Neural-network predictions for possibly hypothetical materials (not simulated directly):

We ran ML-r2SCAN, quasi-harmonic to first order on LaPt4In in P6/mmm and found that its direction-averaged linear expansion coefficient αL(300 K) computed with the r2SCAN functional is 10.3 ppm/°C.

We ran ML-DFT-r2SCAN on the Al–Si antisite pair in tetragonal Al4Si in I4/m, no. 87 (charge: 0) and found that its formation energy of a close antisite pair is 0.02 eV.